# Surrogate-model predictions for known or invented materials (not simulated directly)

VW₅Mo₆ (Immm, no. 71) / ML-r2SCAN+rVV10 / E_f: -0.05 eV per atom